Estimated by a model fitted to DFT

{"compound": "TmAu (111) (Pm-3m) grown on NiTe₂ (0001) (P-3m1)", "method": "ML-estimated r2SCAN+rVV10", "separation work [J m-2]": 1.93}
{"compound": "VP (10-10) (P6₃/mmc) grown on TaRuSb (100) (F-43m)", "method": "ML-estimated r2SCAN+rVV10", "remark": "this method failed a lab check: work of separation", "separation work [J m-2]": 2.82}
{"compound": "FePd (001) (P4/mmm) grown on Ga₂O₃ (100) (C2/m)", "method": "ML-estimated r2SCAN+rVV10", "remark": "this method failed a lab check: work of separation", "separation work [J m-2]": 1.81}
{"compound": "TmMg (100) (Pm-3m) grown on CaHCl (001) (P4/nmm)", "method": "ML-estimated r2SCAN+rVV10", "remark": "this method failed a lab check: work of separation", "separation work [J m-2]": 0.61}
{"compound": "LaMg₂ (110) (Fd-3m) grown on BaPd (010) (Cmcm)", "method": "ML-estimated r2SCAN+rVV10", "separation work [J m-2]": 1.1}
{"compound": "LaSn₃ (100) (Pm-3m) grown on BaNb₄O₆ (001) (P4/mmm)", "method": "ML-estimated r2SCAN+rVV10", "separation work [J m-2]": 1.29}
{"compound": "CoF₂ (100) (P4₂/mnm) grown on ZnSb₂O₆ (100) (P4₂/mnm)", "method": "ML-estimated r2SCAN+rVV10", "separation work [J m-2]": 2.11}
{"compound": "film of CoAl (110) on InTaO₄ (010)", "method": "ML-estimated r2SCAN+rVV10", "remark": "this method failed a lab check: a work of adhesion's change between two substrates", "ideal work of separation (W_sep) [J m-2]": 1.81}
{"compound": "Mo₂N (001) (I4₁/amd) grown on NbGe₂ (0001) (P6₂22)", "method": "ML-estimated r2SCAN+rVV10", "separation work [J m-2]": 3.47}
{"compound": "Bi₂O₂Se (103) (I4/mmm) grown on CsPbBr₃ (010) (Pnma)", "method": "ML-estimated r2SCAN+rVV10", "separation work [J m-2]": 0.53}
{"compound": "LaH₂ (111) (Fm-3m) grown on CdS (111)A (F-43m)", "method": "ML-estimated r2SCAN+rVV10", "remark": "this method failed a lab check: work of separation", "separation work [J m-2]": 1.78}
{"compound": "Ir (111) (Fm-3m) grown on Mo₃Si (111) (Pm-3n)", "method": "ML-estimated r2SCAN+rVV10", "separation work [J m-2]": 5.34}
{"compound": "LaMg₂ (100) (Fd-3m) grown on Mg₃NF₃ (100) (Pm-3m)", "method": "ML-estimated r2SCAN+rVV10", "remark": "this method failed a lab check: work of separation", "separation work [J m-2]": 1.05}
{"compound": "YIr₂ (111) (Fd-3m) grown on NbGa₃ (001) (I4/mmm)", "method": "ML-estimated r2SCAN+rVV10", "separation work [J m-2]": 3.45}
{"compound": "FePd (101) (P4/mmm) grown on Au (111) (Fm-3m)", "method": "ML-estimated r2SCAN+rVV10", "separation work [J m-2]": 2.8}
{"compound": "P63/mmc Nb4AlC3(0001) on Pm-3m LaCd(100)", "method": "ML-estimated r2SCAN+rVV10", "separation work [J m-2]": 2.64}